Machine-learning estimates, not calculations

Calculations on Ge<sub>Ga</sub>–Zn<sub>Ga</sub> in gallium(III) nitride (GaN) with estimated HSE06 yield a binding energy of the complex (p-type limit, E<sub>F</sub> = E<sub>v</sub>, positive = bound) of 0.18 eV.
With estimated HSE06, we obtain for Pd<sub>Si</sub>–Cr<sub>i</sub> in silicon (Si) a binding energy of the complex (neutral pair from neutral constituents, positive = bound) of 1.64 eV.
Calculations on Mg<sub>In</sub>–Ni<sub>In</sub> in indium(III) phosphide (InP) with ML-estimated HSE06 yield a binding energy of the complex (Mg<sub>In</sub>[-] + Ni<sub>In</sub>[0] → (Mg<sub>In</sub>–Ni<sub>In</sub>)[-], positive = bound) of 0.08 eV.
With ML-HSE06, we obtain for B on Hf's site next to Nb on Hf's site in monoclinic HfO2 (P21/c) (remark: shallow levels aren't counted) a double acceptor level (-/2-) above E<sub>v</sub> of 4.65 eV.
Calculations on a vanadium substitutional on germanium complexed with a germanium vacancy in zinc blende Si<sub>0.5</sub>Ge<sub>0.5</sub> (F-43m) (an ordered alloy) with ML-predicted HSE06 yield a binding energy of the complex (vanadium<sub>Ge</sub>[+] + V<sub>Ge</sub>[0] → (vanadium<sub>Ge</sub>–V<sub>Ge</sub>)[+], positive = bound) of 0.39 eV.
Calculations on interstitial vanadium diffusion in monoclinic zirconium oxide (charge state +3) with ML-predicted HSE06 yield a migration barrier of 2.4 eV.
Calculations on Na<sub>Si</sub>–Y<sub>Si</sub> in zirconium orthosilicate (ZrSiO<sub>4</sub>) (I4<sub>1</sub>/amd) with estimated HSE06 (remark: shallow levels aren't counted) yield a double acceptor level (-/2-) above E<sub>v</sub> of 1.71 eV.
Calculations on Sr<sub>Al</sub>–V<sub>N</sub> in aluminum nitride (AlN) with estimated HSE06 (remark: shallow levels aren't counted) yield an acceptor ionization energy (0/-) of 4.63 eV.
With ML-predicted r²SCAN, we obtain for interstitial chromium diffusion in zinc blende boron arsenide (charge state +1) a migration barrier of 1.45 eV.
Calculations on Ba<sub>Ga</sub>–Li<sub>Ga</sub> in beta-gallia (C2/m) with ML-estimated HSE06 yield a binding energy of the complex (neutral pair from neutral constituents, positive = bound) of 2.32 eV.
With estimated r²SCAN, we obtain for interstitial cobalt diffusion in zinc telluride (ZnTe) (charge state +2) a migration barrier of 0.47 eV.
Calculations on interstitial germanium diffusion in rhombohedral lithium tantalate (charge state -2) with surrogate r²SCAN yield a migration barrier of 0.91 eV.